Estimated by a model fitted to DFT

ZrSiO₄ (#141), Mo substitutional on Si neighboring a N substitutional on O (Mo_Si–N_O) | ML-DFT-HSE06 | complex binding energy for (Mo_Si-N_O)⁻ formed from Mo_Si⁰ + N_O⁻ (energy cost of separating the pair): 0.31 eV
baddeleyite-type HfO₂, Lu substitutional on Hf neighboring a native Hf interstitial (Lu_Hf–Hfᵢ) | ML-DFT-HSE06 | complex binding energy for neutral defects (energy cost of separating the pair): 4.92 eV
monoclinic ZrO₂, N substitutional on O neighboring an interstitial K atom (N_O–Kᵢ) | surrogate DFT-HSE06 (remark: shallow levels aren't counted) | charge-state transition level (6+/5+) referenced to the VBM: 0.81 eV
ZnGaInO₄ (#10), Ca substitutional on Ga neighboring a Si substitutional on Ga (Ca_Ga–Si_Ga), long-range-ordered alloy | estimated DFT-HSE06 | complex binding energy for (Ca_Ga-Si_Ga)⁺ formed from Ca_Ga⁰ + Si_Ga⁺ (energy cost of separating the pair): 0.37 eV
hexagonal La₂O₃ (#164), Ga substitutional on La neighboring an interstitial H atom (Ga_La–Hᵢ) | surrogate DFT-HSE06 (remark: shallow levels aren't counted) | charge-state transition level (-/3-) referenced to the VBM: 4.56 eV
alpha-quartz GeO2 (P3121), Be on Ge's site next to interstitial Mn | ML-predicted DFT-HSE06 | complex binding energy for (Be_Ge-Mnᵢ)²⁺ formed from Be_Ge⁰ + Mnᵢ²⁺ (energy cost of separating the pair): 1.85 eV
MgO, Ni hopping between interstitial positions, q = +1 | ML-DFT-HSE06 | migration barrier: 0.24 eV
quartz (SiO₂) (#154), As substitutional on O neighboring a P substitutional on Si (As_O–P_Si) | ML-DFT-HSE06 (remark: shallow levels aren't counted) | charge-state transition level (+/0) referenced to the VBM: 2.36 eV
Ge, substitutional Zn atom neighboring a substitutional Zn atom (Zn_Ge–Zn_Ge) | surrogate DFT-HSE06 (remark: shallow levels aren't counted) | charge-state transition level (2-/3-) referenced to the VBM: 0.49 eV
θ-Al₂O₃, Fe hopping between interstitial positions, q = +2 | estimated DFT-r2SCAN | migration barrier: 0.52 eV
AlN, Cl substitutional on N neighboring an Y substitutional on Al (Cl_N–Y_Al) | ML-estimated DFT-HSE06 (remark: shallow levels aren't counted) | charge-state transition level (+/0) referenced to the VBM: 4.81 eV
rhombohedral AlLaO₃ (#167), Si substitutional on Al neighboring an interstitial K atom (Si_Al–Kᵢ) | surrogate DFT-HSE06 | complex binding energy for Fermi level at the valence band maximum (energy cost of separating the pair): -0.01 eV
HfZrO4 (Pc), La on Zr's site next to a vacancy of Hf, an ordered alloy | estimated DFT-HSE06 (remark: shallow levels aren't counted) | charge-state transition level (0/-) referenced to the VBM: 1.08 eV
ZnTe, Hf substitutional on Zn neighboring a Lu substitutional on Zn (Hf_Zn–Lu_Zn) | ML-DFT-HSE06 | complex binding energy for neutral defects (energy cost of separating the pair): 0.2 eV
GaAs, C substitutional on As neighboring a La substitutional on Ga (C_As–La_Ga) | ML-predicted DFT-HSE06 | complex binding energy for Fermi level at the valence band maximum (energy cost of separating the pair): 0.39 eV
GaSb, Mg substitutional on Ga neighboring a Ni substitutional on Ga (Mg_Ga–Ni_Ga) | estimated DFT-HSE06 | complex binding energy for Fermi level at the conduction band minimum (energy cost of separating the pair): -0.19 eV
beta-Ga₂O₃ (#12), Fe substitutional on Ga neighboring an I substitutional on O (Fe_Ga–I_O) | estimated DFT-HSE06 | complex binding energy for (Fe_Ga-I_O)²⁺ formed from Fe_Ga⁺ + I_O⁺ (energy cost of separating the pair): 0.28 eV
2H-WS₂ (#194), Sn substitutional on W neighboring a W vacancy defect (Sn_W–Vac_W) | ML-estimated DFT-HSE06 | complex binding energy for (Sn_W-Vac_W)⁻ formed from Sn_W⁰ + Vac_W⁻ (energy cost of separating the pair): 0.96 eV
alpha-BeO, B substitutional on Be neighboring a La substitutional on Be (B_Be–La_Be) | estimated DFT-HSE06 | complex binding energy for (B_Be-La_Be)²⁻ formed from B_Be⁻ + La_Be⁻ (energy cost of separating the pair): 3.08 eV
ordered zincblende GaInAs₂, W hopping between interstitial positions, q = 0 | ML-predicted DFT-r2SCAN | migration barrier: 0.78 eV
GaN, C substitutional on N neighboring an interstitial Mn atom (C_N–Mnᵢ) | surrogate DFT-HSE06 | complex binding energy for (C_N-Mnᵢ)⁻ formed from C_N⁻ + Mnᵢ⁰ (energy cost of separating the pair): 0.32 eV
InP, Ga substitutional on P neighboring a Ti substitutional on In (Ga_P–Ti_In) | ML-estimated DFT-HSE06 (remark: shallow levels aren't counted) | charge-state transition level (0/-) referenced to the VBM: 0.79 eV
CdTe, Ba substitutional on Cd neighboring an interstitial N atom (Ba_Cd–Nᵢ) | estimated DFT-HSE06 | complex binding energy for Fermi level at the valence band maximum (energy cost of separating the pair): 0.3 eV
zircon-type HfSiO₄, Pt hopping between interstitial positions, q = +1 | ML-DFT-HSE06 | migration barrier: 0.79 eV